Estimates from a network trained on simulations for real and hypothetical materials.

formula & symmetry & theory & K/μ \\
\hline
Ca₂O(SeN₂)₂ & C2/c, monoclinic & ML-r2SCAN & 2.01 \\
Sc₄NCa₃ & Cmmm, orthorhombic & ML-r2SCAN & 1.81 \\
CaLaN4 & C2/m & ML-r2SCAN & 2.28 \\
BaLaIn2Sn2 & P-3m1 & ML-r2SCAN & 1.55 \\
Mo2PdRu & Pmm2 & ML-r2SCAN & 2.21 \\
C₁₂H₆O₂S₂ & P2₁/c, monoclinic & ML-r2SCAN+rVV10 & 2.16 \\
Sc₂Co₂Al₃B & Cm, monoclinic & ML-r2SCAN & 1.82 \\
Hf₉Sc₁₁Sn₄N₁₃ & Pmm2, orthorhombic & ML-r2SCAN & 1.52 \\